Compound & Space group & Case & Method & Remark & Result \\
\hline
LaVO4 & Pbcn & V on La's site & ML-HSE06 & further charges may be stable & (0/-) acceptor level above the valence band 3.4 eV \\
IrSbSn2 & P-3m1 & - & ML-r2SCAN & - & modulus of rigidity 34 GPa \\
Na8Nb4O24Ru3U (012) surface & I2_12_12_1 & - & ML-r2SCAN & - & surface energy σ 1.0 J/m² \\
two-layer MgGa2S4 (bulk space group 160) & - & - & ML-r2SCAN+rVV10 & this method failed a lab check & ideal work of separation 0.25 J/m² \\
O6Sr2UY & P2_1/c & - & ML-r2SCAN+U & - & conduction-band effective mass 2.7 m₀ \\
H9NSi3 & P-1 & - & ML-HSE06 & - & predicted band gap 5.4 eV \\
Ba4C8N7SbSe8 & C2/c & - & ML-r2SCAN & - & m_h* 4 m₀ \\
amorphous Si79La21 oxynitride with 19% N & - & - & ML-r2SCAN & a learned potential made the glass & formation energy -2.7 eV atom⁻¹ \\
AsNi15P7Zr (116) surface & I-4m2 & - & ML-r2SCAN & - & surface energy σ 1.4 J/m² \\
Y2ZnGa2 & C2/m & - & ML-r2SCAN & - & room-temperature resistivity 58 micro-ohm cm \\
Au3InSr4 & P3m1 & - & ML-r2SCAN & - & free-carrier plasma frequency 2.9 eV \\
CuRbTe (11-20) surface & P-6m2 & - & ML-r2SCAN+rVV10 & - & surface energy σ 0.4 J/m² \\